Estimates for ideal, clean interfaces

hexagonal ruthenium(10-11) with a hexagonal technetium(10-10) overlayer
functional: ML-predicted r2SCAN+rVV10
work of interfacial separation: 5.65 J/m2

rhombohedral Zr3O(11-23) with a cubic cobalt monosilicide (100) overlayer
functional: ML-predicted r2SCAN+rVV10
work of interfacial separation: 4.14 J/m2

R-3m B13C2(01-15) on P4/mmm MnPt(101)
functional: ML-predicted r2SCAN+rVV10
work of interfacial separation: 3.38 J/m2

ilmenite-type calcium stannate (01-12) with an orthorhombic AlInN2(100) [wurtzite (11-20)] overlayer
functional: ML-predicted r2SCAN+rVV10
work of interfacial separation: 2.78 J/m2